Estimates, from a fitted model

# ML-estimated formation enthalpy [eV atom⁻¹]; ML-estimated volume modulus [GPa]; ML-estimated volume per atom [Å³]; ML-estimated total thermal conductivity [W m⁻¹ K⁻¹]
platinum tetrabromide is -0.36 16 28 1.4
Na2Mn2AgCl7 is -1.59 26 24 0.70
LiSb is -0.44 29 22 6.8
CoFeNb₂ is -0.14 200 14.5 13
sodium tetrafluorobromate(III) is -1.63 20 15.2 0.9
YbAl is -0.41 52 24 21
Ni₆Sr is -0.09 120 13.9 34
Hf₂S₂O is -2.30 120 16.8 6.4